Surrogate-model predictions

| Formula | Theory | W_sep [J m⁻²] |
|---|---|---|
| R-3m KLaTe2(10-14) on Pnma SrCaGe(100) | ML-predicted r²SCAN+rVV10 | 0.6 |
| SrN₆(113) with a rhombohedral MoS₂(0001) overlayer | ML-predicted r²SCAN+rVV10 | 0.3 |